Neural-network predictions for real and hypothetical materials (not first-principles results).

When trigonal CuPtTe$_{2}$ (P-31m) is calculated with ML-r2SCAN, the enthalpy of formation is -0.20 eV/atom.
We ran ML-HSE06 + SOC on a Si$_{1-x}$Ge$_{x}$ (x = 0.21875)/Si$_{1-x}$Sn$_{x}$ (x = 0.09375) heterostructure, (001) orientation, at the in-plane lattice constant of Ge (remark: this method failed a lab check) and found that its conduction-band offset (Si$_{0.90625}$Sn$_{0.09375}$ minus Si$_{0.78125}$Ge$_{0.21875}$) is 0.04 eV.
We ran ML-r2SCAN+rVV10 on amorphous Si–Te–Se (10 at.% Si, 58 at.% Te and 32 at.% Se) (remark: a learned potential made the glass) and found that its mass density is 4.94 g cm⁻³.
When the (21-30) surface of LaPt5 (P6/mmm) is calculated with ML-r2SCAN+rVV10, the electron work function is 4.17 eV.
We ran ML-r2SCAN+rVV10 on monoclinic C$_{6}$H$_{6}$FeN$_{8}$S$_{4}$ (C2/c) and found that its hole mass is 10.5 m_0.
When orthorhombic CaScTe$_{6}$ (Pmmn) is calculated with ML-r2SCAN+rVV10, the modulus of rigidity is 21.0 GPa.
When Cd$_{3}$Rh on an Al$_{2}$O$_{3}$ substrate is calculated with ML-r2SCAN (remark: a learned potential made the glass), the unrelaxed work of adhesion is 0.63 J/m^2.
When orthorhombic HgC$_{6}$N$_{2}$H$_{4}$SCl (Ima2) is calculated with ML-r2SCAN+rVV10 (remark: without LO-TO splitting), the highest-frequency Γ mode without LO–TO splitting is 3293 cm^-1.
We ran ML-r2SCAN+rVV10 on a (111) slab of monoclinic RbGa$_{3}$F$_{8}$ (P2/m) and found that its E$_{surf}$ is 0.40 J/m^2.
When monoclinic Ba$_{4}$Mg$_{6}$Te$_{5}$Se$_{2}$O$_{3}$ (C2/c) is calculated with ML-DD-r2SCANH with spin-orbit coupling, the estimated energy gap is 3.47 eV.
When cubic SrTiO$_{3}$(100) with a cubic ErAuSn(100) overlayer, fit 2 is calculated with ML-r2SCAN+rVV10 (remark: this method failed a lab check), the work per unit area to separate the interface into two free surfaces is 1.37 J/m^2.
When the orthorhombic SiS$_{2}$(110)/tetragonal SrS$_{2}$(001) interface, fit 2 is calculated with ML-r2SCAN+rVV10 with HSE06 band edges, the valence-band offset (SiS$_{2}$ minus SrS$_{2}$) is -0.85 eV.
We ran ML-r2SCAN+U on orthorhombic NaV$_{2}$O$_{5}$ (Pmn2$_{1}$) (remark: without LO-TO splitting) and found that its highest-frequency Γ mode without LO–TO splitting is 1019 cm^-1.
We ran ML-r2SCAN with HSE06's shift on amorphous Te57Nb35P8 oxide (remark: a learned potential made the glass; this method failed a lab check) and found that its estimated E$_{Tauc}$ is 3.64 eV.
When P21/c La2SiO5(010) on Ccce AuSn4(010) is calculated with ML-r2SCAN+rVV10 (remark: this method failed a lab check), the work per unit area to separate the interface into two free surfaces is 0.65 J/m^2.
We ran ML-RPBE on a (100) slab of orthorhombic CaCu$_{2}$AgGe$_{3}$Pb$_{3}$ (Imm2) and found that its energy of hydrogen adsorption with the revised Perdew–Burke–Ernzerhof (RPBE) functional is 0.01 eV.